Surrogate-model predictions

With ML-HSE06, we obtain for substitutional F on the O sublattice next to Ti on the Al site in θ-Al2O3 (C2/m) (remark: shallow levels aren't counted) a position of the 0/-2 level above the VBM of 6.39 eV.
With surrogate HSE06, we obtain for the La_Hf-K_i complex in monoclinic HfO2 (P21/c) (remark: shallow levels aren't counted) an energy of the 0/-2 transition above the valence band top of 5.66 eV.